Approximate values from a learned model for materials that may not exist.

When Sc2VGa8 (P4/mmm) is calculated with ML-DFT (r2SCAN), the intraband plasma frequency is 4.1 eV.

When GaGeTe glass (atomic ratio Ga:Ge:Te = 12:22:66) is calculated with an ML model of a learned potential, the dens. is 5.3 g/cm^3.

We ran an ML model of the study of a defect (r2SCAN, against HSE06's band edges) on F at the Se position in enargite-type Cu3PSe4 (remark: further charges may be stable) and found that its defect formation energy at mid-gap under the most favorable growth conditions is 1.4 eV.

When Ga4CrMnFe2In8 (P4/mmm) is calculated with ML-DFT (r2SCAN), the shear modulus G is 34 GPa.

We ran ML-r2SCAN+U+rVV10 on the (100) surface of K5MnZrTaO5F6 (P-421m) and found that its specific surface energy is 0.8 J m⁻².

When the Ni2Sb2ScY(301) surface (Pm) is calculated with an ML model of the study of adsorption in HSE06 (starting from r2SCAN's structures), the HSE06 adsorption energy of CO is -2.2 eV.

When N vacancy diffusion in N3Y2Zr2 (C2/m) (path: the easiest) is calculated with ML-r2SCAN on a learned potential's paths, the migration barrier Em is 2.8 eV.

When the Fe(110)/Sr-ended SrZrO3(101) (orthorhombic perovskite structure) interface is calculated with ML-r2SCAN+rVV10 (remark: this method failed a lab check), the work of separation is 1.3 J m⁻².